Estimated by a model fitted to DFT

- ThGe(100) (Fm-3m) grown on lead chlorofluoride (001) (P4/nmm): ML-estimated r2SCAN+rVV10 (remark: this method failed a lab check: work of separation) work of separation (WoS) 0.91 J/m2
- titanium dioxide (100) (P4_2/mnm) grown on copper aluminum disulfide (101) (I-42d): ML-estimated r2SCAN+rVV10 work of separation (WoS) 0.8 J/m2
- Hf5Te4(100) (I4/m) grown on niobium-germanium(100) (Pm-3n): ML-estimated r2SCAN+rVV10 work of separation (WoS) 2.58 J/m2
- Sr3SiO(010) (Pnma) grown on tantalum pentoxide (111) (C2/c): ML-estimated r2SCAN+rVV10 work of separation (WoS) 2.13 J/m2
- copper dialuminide (101) (I4/mcm) grown on Pt2B(0001) (P6_3/mmc): ML-estimated r2SCAN+rVV10 work of separation (WoS) 3.8 J/m2
- tantalum diboride (10-11) (P6/mmm) grown on bismuth(0001) (R-3m): ML-estimated r2SCAN+rVV10 work of separation (WoS) 0.86 J/m2
- film of hafnium(0001) on quartz-structured silica(0001): ML-estimated r2SCAN+rVV10 (remark: this method failed a lab check: a work of adhesion's change between two substrates) interfacial cleavage energy 0.36 J/m2
- niobium-tin(110) (Pm-3n) grown on iridium oxide (110) (P4_2/mnm): ML-estimated r2SCAN+rVV10 work of separation (WoS) 5.11 J/m2
- Ta5Ge3(110) (I4/mcm) grown on CaGeN2(110) (I-42d): ML-estimated r2SCAN+rVV10 (remark: this method failed a lab check: work of separation) work of separation (WoS) 3.26 J/m2
- V8N(100) (P4_2/mnm) grown on Pd3Sn(100) (Pm-3m): ML-estimated r2SCAN+rVV10 work of separation (WoS) 4.92 J/m2
- SrZn2P2(0001) (P-3m1) grown on RbHoS2(0001) (R-3m): ML-estimated r2SCAN+rVV10 work of separation (WoS) 0.24 J/m2
- hafnium carbide (100) (Fm-3m) grown on niobium diarsenide (20-1) (C2/m): ML-estimated r2SCAN+rVV10 work of separation (WoS) 1.81 J/m2